# Predictions of a model fitted to DFT (not calculations)

[ML-r²SCAN] Ge1 Si7 Zr12 (space group P4/mbm, No. 127): L* = 75.2
[ML-r2SCAN+rVV10] Bi2 Pt2 Ra1 (space group P2_1/m, No. 11): L* = 73.0